Surrogate-model predictions

{"compound": "4H-SiC", "space_group": "P63mc", "system": "B_C-In_Si pair", "method": "estimated HSE06", "pair binding energy (B_C(+1) + In_Si(0) → B_C–In_Si(+1)) [eV]": 1.36}
{"compound": "crystalline InGaZnO4, with Ga and Zn ordered in rows", "system": "Ga_Zn-Mg_Zn pair", "method": "estimated HSE06", "binding energy (positive if they attract) (Ga_Zn(+1) + Mg_Zn(0) → Ga_Zn–Mg_Zn(+1)) [eV]": 0}
{"compound": "bixbyite In2O3", "system": "interstitial Li immediately neighbouring P occupying one O site", "method": "surrogate HSE06", "equilibrium binding energy at the conduction band's bottom [eV]": 0.54}
{"compound": "β-Ga2O3", "system": "Fe atom occupying a Ga site paired with an extra, interstitial C atom", "method": "ML-estimated HSE06", "equilibrium binding energy at the host's own trapped hole's level [eV]": -0.33}
{"compound": "HfZrO4", "space_group": "Pc", "system": "In on the Hf sublattice in the first coordination shell of S on the O sublattice, an ordered alloy", "method": "ML-HSE06", "complex binding energy, In_Hf(-1) + S_O(0) → In_Hf–S_O(-1) [eV]": 0.47}
{"compound": "α-Al2O3", "system": "single Sc atom replacing Al paired with a vacancy on the O sublattice at nearest-neighbour distance", "method": "ML-HSE06", "charge-neutral pair binding energy [eV]": 0.56}
{"compound": "2H-WSe2", "space_group": "P63/mmc", "system": "Sb at a site normally held by W immediately neighbouring the H_i defect", "method": "ML-estimated HSE06", "association energy for Sb_W(-1) + H_i(+1) → Sb_W–H_i(0) [eV]": 0.59}
{"compound": "monoclinic HfO2", "space_group": "P21/c", "system": "Re on Hf's site next to interstitial O", "method": "ML-predicted HSE06", "binding energy of the -4 complex [eV]": -0.58}
{"compound": "α-SnO", "space_group": "P4/nmm", "system": "nearest-neighbor pair of a K_i interstitial and a B_Sn substitution", "method": "ML-predicted HSE06", "binding energy for all-neutral constituents [eV]": 0.83}
{"compound": "alpha-quartz SiO2", "space_group": "P3221", "system": "Be atom at an interstitial site next to a K atom at an interstitial site", "method": "ML-predicted HSE06", "pair binding energy at total charge +1 [eV]": 0.91}
{"compound": "anatase TiO2", "system": "W_Ti-Co_i pair", "method": "ML-predicted HSE06", "stabilization energy of the pair in W_Ti(+2) + Co_i(+1) → W_Ti–Co_i(+3) [eV]": -0.2}
{"compound": "wurtzite AlN", "system": "In_Al-Si_Al pair", "method": "ML-HSE06", "Fermi-level-dependent binding energy at mid-gap [eV]": 0.07}
{"compound": "tungstenite (WS2)", "space_group": "P63/mmc", "system": "N_S substitution next to interstitial Ni", "method": "ML-predicted HSE06", "fixed-charge binding energy for N_S(-1) + Ni_i(0) → N_S–Ni_i(-1) [eV]": 0.4}
{"compound": "diamond-cubic Ge", "system": "Be_i-F_i pair", "method": "ML-HSE06", "energy lowering upon pairing, Be_i(0) + F_i(-1) → Be_i–F_i(-1) [eV]": 0.47}
{"compound": "diamond cubic Si", "space_group": "Fd-3m", "system": "interstitial Cr atom as a nearest neighbour of a single P atom replacing Si", "method": "ML-HSE06", "defect-pair binding energy for P_Si(+1) + Cr_i(0) → P_Si–Cr_i(+1) [eV]": 0.13}
{"compound": "C", "space_group": "Fd-3m", "system": "complex of substitutional Pd on the C sublattice and a Co interstitial", "method": "ML-predicted HSE06", "binding energy (positive if they attract) (Fermi level at the conduction band's bottom) [eV]": 2.46}
{"compound": "cubic Sc2O3", "system": "Fe occupying one Sc site immediately neighbouring a single F interstitial", "method": "surrogate HSE06", "binding energy with pair and constituents neutral [eV]": 0.54}
{"compound": "ZnTe", "space_group": "F-43m", "system": "Lu-on-Zn substitution paired with Cl on the Te sublattice at nearest-neighbour distance", "method": "estimated HSE06", "pair binding energy at total charge +2 [eV]": 0.06}
{"compound": "In0.5Ga0.5As, with In and Ga in alternate (001) planes (the real alloy is mostly random)", "system": "nearest-neighbor pair of the Ga vacancy and Zr substituting for Ga", "method": "ML-HSE06", "neutral complex dissociation energy [eV]": 1.12}
{"compound": "rutile SnO2", "space_group": "P42/mnm", "system": "W on Sn's site next to interstitial vanadium (V, which isn't a vacancy)", "method": "estimated hybrid DFT (HSE06)", "binding energy of the complex (p-type limit, EF = Ev, isolated defects minus complex) [eV]": -1.74}
{"compound": "wurtzite GaN", "system": "C_i-Co_i pair", "method": "ML-predicted HSE06", "binding energy of the -1 complex [eV]": 1.63}
{"compound": "wurtzite ZnO", "space_group": "P63mc", "system": "1NN complex of a single Mn interstitial with Be substituting for Zn", "method": "ML-predicted HSE06", "pair binding energy at total charge 0 [eV]": 0.55}
{"compound": "zinc-blende GaP", "system": "first-neighbour pair formed by H at an interstitial site and In on the Ga sublattice", "method": "surrogate HSE06", "reaction energy gain for In_Ga(0) + H_i(-1) → In_Ga–H_i(-1) [eV]": 0.09}
{"compound": "monoclinic ZrO2", "space_group": "P21/c", "system": "Ca_Zr-Cu_Zr complex", "method": "ML-estimated HSE06", "binding energy (positive if they attract) (Ca_Zr(-2) + Cu_Zr(-1) → Ca_Zr–Cu_Zr(-3)) [eV]": 0.28}
{"compound": "SiGe, ordered as zinc blende (the real alloy is random)", "system": "one As atom in place of a host Si atom next to one Be atom in place of a host Ge atom", "method": "ML-predicted HSE06", "equilibrium binding energy at the conduction band's bottom [eV]": 0.96}
{"compound": "tetragonal SrTiO3", "system": "complex of a Ga_Sr substitution and a Li_i interstitial", "method": "ML-predicted HSE06", "fixed-charge binding energy for Ga_Sr(-1) + Li_i(+1) → Ga_Sr–Li_i(0) [eV]": 0.31}
{"compound": "cubic BN", "system": "B replacing a N atom paired with a Cl interstitial", "method": "ML-estimated HSE06", "equilibrium binding energy at mid-gap [eV]": 3.38}
{"compound": "hafnon, HfSiO4", "system": "molybdenum replacing a hafnium atom beside lanthanum substituting for silicon", "method": "ML-predicted HSE06", "binding energy (positive if they attract) (La_Si(+1) + Mo_Hf(+2) → La_Si–Mo_Hf(+3)) [eV]": -0.12}
{"compound": "zinc-blende GaAs", "system": "single Ge atom replacing Ga immediately neighbouring a single Zn atom replacing Ga", "method": "ML-HSE06", "binding energy (positive if they attract) (Fermi level at the valence band's top) [eV]": 0.29}
{"compound": "2H-MoS2", "system": "nearest-neighbor pair of substitutional titanium on the molybdenum sublattice and an indium atom occupying a molybdenum site", "method": "ML-estimated HSE06", "neutral binding energy [eV]": 0.13}